* melt-quenched amorphous 53MgO·26SiO$_{2}$·21TiO$_{2}$: an ML model of a learned potential density 3.11 g/cm³
* Hf in P6/mmm, dilute Si solute: ML-r2SCAN heat of solution from its element -0.58 eV
* interface between TiN(001) and ZnTiO$_{3}$(0001): ML-r²SCAN+rVV10 with HSE06 band edges electron barrier 0.82 eV
* PbNiO2 in C2/c, at 300 K: ML-r²SCAN+U isotopically pure lattice thermal conductivity 2.25 W/(m K)
* melt-quenched amorphous 80.2SiO$_{2}$·13.8Al$_{2}$O$_{3}$·6Y$_{2}$O$_{3}$: ML-r2SCAN (remark: a learned potential made the glass) formation energy -3.04 eV/atom
* BaSn$_{x}$Ti$_{1-x}$O$_{3}$ (x = 0.25)/PbTiO$_{3}$ heterojunction on LaScO$_{3}$(001): an ML model of a dielectric-dependent hybrid + SOC (remark: this method failed a lab check) electron barrier from the first layer into the second -0.03 eV
* Ni in P63/mmc, dilute Y solute: ML-r2SCAN heat of solution from its element 0.40 eV
* BiOF in P21: ML-r²SCAN+rVV10 (remark: without LO-TO splitting) top optical phonon 573 cm-1
* GdCrVO$_{6}$ in Cc: ML-r²SCAN+U and HSE06 electronic permittivity 5.29
* CaGa on top of a-Al$_{2}$O$_{3}$: ML-r2SCAN (remark: a learned potential made the glass) unrelaxed work of separation 2.34 J/m²
* a-SiO$_{2}$/a-HfO$_{2}$ heterostructure with a ternary oxide interlayer of 75 cation% W and 25 cation% Y: ML-r2SCAN (remark: a learned potential made the glass; this method failed a lab check; the HfO2 is largely crystalline) threshold shift -0.220 V
* melt-quenched amorphous Bi$_{0.76}$Sr$_{0.24}$O$_{0.92}$N$_{0.307}$: ML-r²SCAN+rVV10 (remark: a learned potential made the glass) Young's modulus 39.5 GPa